Surrogate-model predictions for known or invented materials (not simulated directly):

Within ML-r²SCAN+rVV10 with HSE06 band edges, a C dopant on a Se site in monoclinic HfSe$_3$ in #11 (in the growth that favours it most) (remark: further charges may be stable) is found to have a defect formation enthalpy with the Fermi energy at midgap of 3.68 eV.

Within ML-r²SCAN with HSE06 band edges, Ga at an interstitial site in cubic RuFeTiSi in #216 (in the growth that favours it most) (remark: further charges may be stable) is found to have a defect formation enthalpy with the Fermi energy at midgap of 5.13 eV.

H at an interstitial site in orthorhombic AuLaBaTeSe$_2$ in #63 (in the growth that favours it most) was studied in ML-r²SCAN+rVV10 with HSE06 band edges (remark: further charges may be stable), where its defect formation enthalpy with the Fermi energy at midgap equals 1.86 eV.

Interstitial Ge in SrGe7Te8 in R3m (in the growth that favours it most) was studied in ML-r²SCAN+rVV10 with HSE06 band edges (remark: further charges may be stable), where its defect formation enthalpy with the Fermi energy at midgap equals 1.56 eV.

A Hg-on-Sr antisite in tetragonal HgSr$_4$O$_5$ in #87 (in the growth that favours it most) was studied in ML-r²SCAN with HSE06 band edges (remark: further charges may be stable), where its defect formation enthalpy with the Fermi energy at midgap equals 0.72 eV.

A P dopant on an As site in hexagonal CaAs in #189 (in the growth that favours it most) was studied in ML-r²SCAN+rVV10 with HSE06 band edges (remark: further charges may be stable), where its defect formation enthalpy with the Fermi energy at midgap equals 0.03 eV.

N on Se's site in TeSe2 in P42/nmc (in the growth that favours it most) was studied in ML-r²SCAN+rVV10 with HSE06 band edges (remark: further charges may be stable), where its defect formation enthalpy with the Fermi energy at midgap equals 3.18 eV.

Within an ML model of the study of a defect (r²SCAN, against HSE06's band edges), Li at an interstitial site in tetragonal TaRhO$_4$ in #109 (remark: further charges may be stable) is found to have an E$_f$(defect) at E$_F$ = (E$_V$ + E$_C$)/2 for the most favorable chemical potentials of 1.34 eV.

A Ca dopant on a Ba site in trigonal Mg$_2$BaAs$_2$ in #164 (in the growth that favours it most) was studied in ML-r²SCAN+rVV10 with HSE06 band edges (remark: further charges may be stable), where its defect formation enthalpy with the Fermi energy at midgap equals 0.17 eV.

Within ML-r²SCAN with HSE06 band edges, Cl on O's site in BaAl2Ge2O8 in C2/c (in the growth that favours it most) (remark: further charges may be stable) is found to have a defect formation enthalpy with the Fermi energy at midgap of 1.25 eV.

Within ML-r²SCAN with HSE06 band edges, a Ca dopant on a Cu site in CuAu-ordered AlCuS$_2$ (in the growth that favours it most) (remark: further charges may be stable) is found to have a defect formation enthalpy with the Fermi energy at midgap of 2.19 eV.

Within ML-r²SCAN with HSE06 band edges, a Mg dopant on a Ca site in orthorhombic Ga$_3$In$_3$Ca$_9$SiO$_{20}$ in #36 (in the growth that favours it most) (remark: further charges may be stable) is found to have a defect formation enthalpy with the Fermi energy at midgap of 0.48 eV.

W vacancy in Ta2WMo2O14 in P-1 (in the growth that favours it most) was studied in ML-r²SCAN with HSE06 band edges (remark: further charges may be stable), where its defect formation enthalpy with the Fermi energy at midgap equals 7.22 eV.

Within ML-r²SCAN with HSE06 band edges, an I dopant on a S site in triclinic Ga$_2$Zn$_3$CdAg$_2$S$_8$ in #1 (in the growth that favours it most) (remark: further charges may be stable) is found to have a defect formation enthalpy with the Fermi energy at midgap of 1.33 eV.

A Na monovacancy in tetragonal SrNaP in #129 (in the growth that favours it most) was studied in ML-r²SCAN with HSE06 band edges (remark: further charges may be stable), where its defect formation enthalpy with the Fermi energy at midgap equals 0.41 eV.

A Mn dopant on a Cu site in monoclinic HgCu$_2$GeTeS$_3$ in #8 was studied in an ML model of the study of a defect (r²SCAN, against HSE06's band edges) (remark: further charges may be stable), where its E$_f$(defect) at E$_F$ = (E$_V$ + E$_C$)/2 for the most favorable chemical potentials equals 0.27 eV.

A Ho dopant on a Sr site in triclinic Sr$_{12}$Ba$_3$Se$_5$S$_{10}$ in #1 (in the growth that favours it most) was studied in ML-r²SCAN with HSE06 band edges (remark: further charges may be stable), where its defect formation enthalpy with the Fermi energy at midgap equals -0.75 eV.

Within ML-r²SCAN with HSE06 band edges, the S self-interstitial in orthorhombic Al$_2$CaS$_4$ in #70 (in the growth that favours it most) (remark: further charges may be stable) is found to have a defect formation enthalpy with the Fermi energy at midgap of 0.96 eV.

Within ML-r²SCAN+rVV10 with HSE06 band edges, C on P's site in Mg16Sn16BiP31 in C2 (in the growth that favours it most) (remark: further charges may be stable) is found to have a defect formation enthalpy with the Fermi energy at midgap of 2.68 eV.

Within ML-r²SCAN with HSE06 band edges, the Na self-interstitial in triclinic Al$_3$Na$_7$O$_8$ in #2 (in the growth that favours it most) (remark: further charges may be stable) is found to have a defect formation enthalpy with the Fermi energy at midgap of -0.62 eV.

Within ML-r²SCAN with HSE06 band edges, a Mg dopant on a Zn site in double perovskite PtZnLa$_2$O$_6$ (in the growth that favours it most) (remark: further charges may be stable) is found to have a defect formation enthalpy with the Fermi energy at midgap of -0.15 eV.

A S dopant on an O site in trigonal SnTi$_{11}$O$_{24}$ in #162 (in the growth that favours it most) was studied in ML-r²SCAN with HSE06 band edges (remark: further charges may be stable), where its defect formation enthalpy with the Fermi energy at midgap equals 1.13 eV.

A Sr monovacancy in rhombohedral SrCN$_2$ in #166 (in the growth that favours it most) was studied in ML-r²SCAN with HSE06 band edges (remark: further charges may be stable), where its defect formation enthalpy with the Fermi energy at midgap equals 4.12 eV.

Within an ML model of the study of a defect (r²SCAN, against HSE06's band edges, with one trapped carrier's self-interaction removed), a N dopant on an O site in orthorhombic Sb$_2$MgO$_5$ in #61 (remark: further charges may be stable) is found to have an E$_f$(defect) at E$_F$ = (E$_V$ + E$_C$)/2 for the most favorable chemical potentials of 3.06 eV.

Within ML-r²SCAN+rVV10 with HSE06 band edges, a F dopant on a Te site in orthorhombic LaBaLiTe$_3$ in #63 (in the growth that favours it most) (remark: further charges may be stable) is found to have a defect formation enthalpy with the Fermi energy at midgap of 0.75 eV.

A Pd dopant on a La site in orthorhombic MoLa$_2$O$_6$ in #41 was studied in an ML model of the study of a defect (r²SCAN, against HSE06's band edges) (remark: further charges may be stable), where its E$_f$(defect) at E$_F$ = (E$_V$ + E$_C$)/2 for the most favorable chemical potentials equals 1.98 eV.

I on Te's site in SrTe in Fm-3m (in the growth that favours it most) was studied in ML-r²SCAN+rVV10 with HSE06 band edges (remark: further charges may be stable), where its defect formation enthalpy with the Fermi energy at midgap equals -1.02 eV.

Within ML-r²SCAN+rVV10 with HSE06 band edges, a Sb monovacancy in monoclinic Sb$_4$P$_6$S$_{18}$ in #14 (in the growth that favours it most) (remark: further charges may be stable) is found to have a defect formation enthalpy with the Fermi energy at midgap of 0.67 eV.

Within ML-r²SCAN with HSE06 band edges, H at an interstitial site in rhombohedral TaGdCa$_2$O$_6$ in #146 (in the growth that favours it most) (remark: further charges may be stable) is found to have a defect formation enthalpy with the Fermi energy at midgap of 0.94 eV.

Within ML-r²SCAN with HSE06 band edges, a Sb dopant on a Ge site in orthorhombic CdCu$_2$GeSe$_2$S$_2$ in #42 (in the growth that favours it most) (remark: further charges may be stable) is found to have a defect formation enthalpy with the Fermi energy at midgap of 1.17 eV.

Within ML-r²SCAN with HSE06 band edges, an Al dopant on a C site in triclinic C$_{10}$H$_{18}$O$_3$ in #2 (in the growth that favours it most) (remark: further charges may be stable) is found to have a defect formation enthalpy with the Fermi energy at midgap of 4.64 eV.

An In dopant on a Sn site in orthorhombic SnRhCl$_5$ in #19 was studied in an ML model of the study of a defect (r²SCAN+rVV10, against HSE06's band edges) (remark: further charges may be stable), where its E$_f$(defect) at E$_F$ = (E$_V$ + E$_C$)/2 for the most favorable chemical potentials equals 1.38 eV.